Calculated results with some random noise added

| compound | symmetry | case | method | result |
|---|---|---|---|---|
| monoclinic HfO2 | - | interstitial H atom with one H atom in an interstitial position as its nearest neighbour | approximate HSE06 | binding energy (positive if they attract) (between neutral defects) 3.95 eV |
| InGaZnO4 | P2/m | Zn-on-Ga substitution immediately neighbouring interstitial H, an ordered alloy | approximate HSE06 | binding energy (positive if they attract) (between neutral defects) 3.21 eV |
| zinc-blende InP | - | Cd in place of one In atom beside substitutional Cd on the In sublattice | approximate HSE06 | binding energy when E_F lies at the conduction band's bottom -0.27 eV |
| germanium | - | single P atom replacing Ge with a single C atom replacing Ge as its nearest neighbour | approximate HSE06 | binding energy of the 0 complex 0.11 eV |